| Crystal | Space group | Case | Method | Remark | Result |
|---|---|---|---|---|---|
| Bi<sub>2</sub>Sr<sub>2</sub>O<sub>5</sub> | P2<sub>1</sub>/m | - | ML-r²SCANh | - | low-frequency dielectric constant 10 |
| Pb8In8O19 | Cm | - | ML-DFT-r2SCAN | - | r2SCAN-BTE orientationally averaged lattice thermal conductivity at room temperature in the isotopically pure limit 1.8 W m-1 K-1 |
| Hg<sub>3</sub>Cd<sub>4</sub>ZnTe<sub>8</sub> | P-6m2 | interstitial Te diffusion, path: the easiest | ML-HSE06 on a learned potential's paths | - | migration barrier 0.3 eV |
| Sr2CaBN3 | P4/mmm | Si on B's site | ML-r²SCAN with HSE06 band edges | further charges may be stable | (0/−) thermodynamic transition level above the valence band edge 0.5 eV |
| MnZnY<sub>2</sub>O<sub>6</sub> | P2<sub>1</sub>/c | Zn–Y antisite pair, charge: 0 | ML-r²SCAN+U | - | E<sub>f</sub> (close antisite pair) 1.9 eV |
| Bi3SbSe6 | P21/m | (101) surface | ML-DFT-r2SCAN | - | surface energy γ 0.2 J m⁻² |
| Mg5Au3S6O6 | P-1 | - | ML-DFT-r2SCAN | - | plasma energy ħω_p 1.9 eV |
| Ba9P2Se6 | Cmcm | - | ML-DFT-r2SCAN | - | shear modulus 17 GPa |
| CrCu<sub>2</sub>Te<sub>4</sub> | I-42m | - | ML-r²SCAN+rVV10 | - | predicted band gap E<sub>g</sub> 0.0 eV |
| Al<sub>7</sub>ThPm<sub>3</sub>Si<sub>2</sub>P<sub>6</sub> | Amm2 | - | ML-DFT-PBEsol | 4f levels left out | predicted band gap E<sub>g</sub> 0.0 eV |
| HgCdBe3O5 | C2221 | - | ML-DFT-r2SCAN | - | r2SCAN high-frequency relative permittivity 4.5 |
| RaMnS3 | P63/mmc | - | ML-r²SCAN+rVV10 | - | r2SCAN-BTE orientationally averaged lattice thermal conductivity at room temperature in the isotopically pure limit 4 W m-1 K-1 |
| Ir<sub>2</sub>Ni<sub>6</sub>Si | C2/m | - | ML-DFT-r2SCAN | - | predicted band gap E<sub>g</sub> 0.0 eV |
| largely disordered SrZr on amorphous HfSiO4 | - | - | ML-DFT-r2SCAN | a learned potential made the glass | unrelaxed W<sub>sep</sub> 3.1 J m⁻² |
| RbNiScCl6 | P312 | - | ML-r²SCAN+U+rVV10 | - | hole mass 8 m₀ |
| BiSnBa | Immm | - | ML-r²SCAN, quasi-harmonic to first order | - | r2SCAN-calculated average linear thermal expansivity at room temperature 20 ppm/°C |
| Fm-3m LiI(100) on Fm-3m GeTe(110), fit 2 | - | - | ML-r²SCAN+rVV10 with HSE06 band edges | - | valence band discontinuity ΔE<sub>v</sub> (positive if higher in LiI) -1.7 eV |
| Li2MnSnO4 | Pc | - | ML-DFT-r2SCAN | - | hole mass 13 m₀ |
| SrCaCuF<sub>6</sub> | P-31c | - | ML-DFT-r2SCAN | - | high-frequency dielectric constant ε<sub>∞</sub> 2.2 |
| alpha-Y<sub>2</sub>NCl<sub>3</sub> | - | - | ML-DD-r²SCANH with spin-orbit coupling | - | predicted band gap E<sub>g</sub> 5.9 eV |
| ScSn<sub>2</sub> | P6<sub>3</sub>mc | - | ML-r²SCAN+rVV10 | - | plasma energy ħω_p 4.8 eV |
| RDP (rubidium dihydrogen phosphate) | I-42d | (103) surface plane | ML-DFT-r2SCAN | - | ionization energy 6.7 eV |
| Be<sub>3</sub>K<sub>2</sub>Se<sub>4</sub> | R-3 | - | ML-DFT-r2SCAN | - | heat of formation -1.1 eV per atom |
| InSe(0001) [P-6m2] on a NaCl-type KI(100) substrate, lattice match 2 | - | - | ML-r²SCAN+rVV10 with HSE06 band edges | - | valence band discontinuity ΔE<sub>v</sub> (positive if higher in InSe) 0.4 eV |